Machine-learning estimates, not calculations

When the Fe–In complex (Fe_i–In_Hf) in m-hafnium(IV) oxide is calculated with ML-estimated hybrid DFT (HSE06), the binding energy (positive if they attract) (Fermi level at the host's own trapped hole's level) is 0.71 eV.